A machine-learned model estimated all of the following values to approximate the stated functional; they are not calculations or measurements. Some random noise has been added.

Within the ML-estimated r2SCAN+rVV10 approximation, the work of adhesion (energy per area to part the interface into relaxed surfaces, leaving the impurity where the energy is lower) for the Sn(100)/scheelite-type HfGeO4(001) junction incorporating an amount of O equivalent to 1.20 ML (remark: this method failed a lab check: a work of adhesion's change between two substrates) takes the value about 0.8 J/m².
For a system consisting of the nearest-neighbour configuration of Ta occupying one Si site and a single F interstitial in silicon, the ML-estimated HSE06 defect binding energy (pair and separate parts all uncharged, positive means bound) is 2.4 eV.
With exchange and correlation described by ML-estimated HSE06, the capture energy (drop in energy on adding one neutral interstitial to the neutral cluster) for interstitial H held at a dopant-vacancy complex of composition Al2V in Ge is 2.04 eV.
If ML-estimated r2SCAN is used for Pt3Sn(111)/V-ended aluminium diboride-type VB2(0001) with N at 0.19 monolayer coverage between film and substrate (remark: not checked against measurements), the resulting relaxed interfacial work of separation is 2.7 J/m2.
This section concerns a pair of adjacent defects in SiGe, ordered as zinc blende (the real alloy is random) comprising a single P atom replacing Ge and one N atom in an interstitial position (remark: all defects neutral), whose pairwise binding energy in ML-estimated HSE06 is 1.6 eV.
The short answer is that the ML-estimated r2SCAN interface segregation energy (lowest-energy interface site minus semiconductor bulk site) for O at an interstitial site at the interface of Si(001) with an overlayer of Cu (remark: an idealized interface) is -0.08 eV.
For a system consisting of the first-neighbour pair formed by substitutional S and interstitial Ta in germanium, the ML-estimated HSE06 neutral binding energy (referenced to the two isolated neutral defects, positive if pairing is favoured) is 1.9 eV.
For interstitial Ta paired with the Al_Ge substitutional defect at nearest-neighbour distance in SiGe, ordered as zinc blende (the real alloy is random) (remark: all defects neutral), we find the ML-estimated HSE06 pair binding energy to be about 1.5 eV.
